Surrogate-model predictions

Q: What does ML-predicted HSE06 give for Ge on B's site next to Sn on B's site in zinc-blende BN?
A: The binding energy (attraction positive) for Ge_B(+1) + Sn_B(-1) → Ge_B–Sn_B(0) is 0.97 eV.